BaIr6Si2 (space group #123)
functional: ML-r²SCAN
unscreened Drude plasma energy: 3.86 eV

Nb2PTe2 (space group #166)
functional: ML-r²SCAN+rVV10
unscreened Drude plasma energy: 3.37 eV

Ba2MgIn2 (space group #127)
functional: ML-r²SCAN
unscreened Drude plasma energy: 2.98 eV

La10Sn4N3 (space group #139)
functional: ML-r²SCAN
unscreened Drude plasma energy: 2.89 eV